Estimates for ideal, clean interfaces

ML-r2SCAN+rVV10 gives orthorhombic ScGe₂ (010) grown on tetragonal CrO₂ (100) a work of separation of 2.8 J/m².
ML-r2SCAN+rVV10 predicts that orthorhombic HfGe₂ (010) grown on cubic Nb₃Au (100) has a work of separation of 4 J/m².
ML-r2SCAN+rVV10 gives orthorhombic Ga (100) grown on cubic TiRe (110) a work of separation of 3.7 J/m².
ML-r2SCAN+rVV10 gives Ga(010) on PbF2(110) (fluorite structure) (remark: this method failed a lab check: a work of adhesion's change between two substrates) a work of separation of 0.5 J/m².
ML-r2SCAN+rVV10 predicts that rhombohedral MgTiO₃ (0001) grown on trigonal CaCd₂As₂ (0001) has a work of separation of 0.8 J/m².
ML-r2SCAN+rVV10 predicts that I4/mmm Pa(110) on P3121 AlPO4(0001) (remark: this method failed a lab check: work of separation) has a work of separation of 2.4 J/m².
ML-r2SCAN+rVV10 predicts that Pm-3n V3Ge(111) on R-3m RbTmO2(0001) (remark: this method failed a lab check: work of separation) has a work of separation of 0.5 J/m².
ML-r2SCAN+rVV10 gives hexagonal MgB₂ (101̄0) grown on orthorhombic RuB₂ (100) a work of separation of 3.7 J/m².
ML-r2SCAN+rVV10 gives Sn(100) on YSi(111) (CrB structure) (remark: this method has passed no lab check, and failed one on pairs that react) a work of separation of 1.5 J/m².
ML-r2SCAN+rVV10 gives orthorhombic LaRh (111) grown on tetragonal CuInSe₂ (110) (remark: this method failed a lab check: work of separation) a work of separation of 1.8 J/m².
ML-r2SCAN+rVV10 gives tetragonal Hf₅Te₄ (110) grown on cubic Cu₃VSe₄ (110) (remark: this method failed a lab check: work of separation) a work of separation of 1 J/m².
ML-r2SCAN+rVV10 gives cubic Rb₂SnCl₆ (111) grown on cubic Rb₂PbCl₆ (111) a work of separation of 0.3 J/m².
ML-r2SCAN+rVV10 predicts that P-6m2 NbN(10-12) on P63/mmc InGaO3(10-12) (remark: this method failed a lab check: work of separation) has a work of separation of 3.4 J/m².
ML-r2SCAN+rVV10 gives Li (110) on a delafossite-type PdCoO₂ (011̄1) substrate (remark: this method has passed no lab check, and failed one on pairs that react) a work of separation of 3.5 J/m².
ML-r2SCAN+rVV10 predicts that tetragonal MnPd (101) grown on rhombohedral B₆As (011̄2) (remark: this method failed a lab check: work of separation) has a work of separation of 2.7 J/m².
ML-r2SCAN+rVV10 gives cubic CaO (100) grown on trigonal GeO₂ (101̄1) a work of separation of 1.8 J/m².